| Compound | Space group | Functional | Remark | Result |
|---|---|---|---|---|
| Ca$_{13}$Rh$_2$(100) slab | P$\bar{1}$ | ML-r2SCAN | - | work function Φ 2.7 eV |
| AlSb(100) (F$\bar{4}$3m) on a CuAlTe$_2$(001) (I$\bar{4}$2d) substrate | - | ML-r2SCAN+rVV10 with HSE06 band edges | - | valence-band offset (AlSb minus CuAlTe$_2$) 0.0 eV |
| Ta$_2$Ni/CdSe(000$\bar{1}$) interface | - | ML-r2SCAN with HSE06 band edges | this method failed a lab check | n-type barrier height 0.2 eV |
| Fr$_8$Pb$_7$HgCl$_{24}$(001) slab | Cmce | ML-r2SCAN+rVV10 | - | specific surface energy 0.3 J/m² |
| Fd-3m YRh2(110) on P-3m1 CaZn2As2(0001) | - | ML-r2SCAN+rVV10 with HSE06 band edges | this method failed a lab check | n-type barrier height 0.8 eV |
| Cs$_2$KSbS$_4$ | I$\bar{4}$2m | ML-HSE06 | - | estimated VBM–CBM gap 3.5 eV |
| Sb(0001) bonded to NaF(001) | - | ML-r2SCAN+rVV10 with HSE06 band edges | - | n-type barrier height 4.8 eV |
| La$_5$RhIn$_2$ | Pbam | ML-r2SCAN+rVV10 | - | shear modulus G 17 GPa |